ML-r2SCAN+rVV10 with HSE06 band edges predicts that P4/nmm AcOCl(001) on F-43m ScSb(100) has a barrier height for holes going from AcOCl to ScSb of -3.32 eV.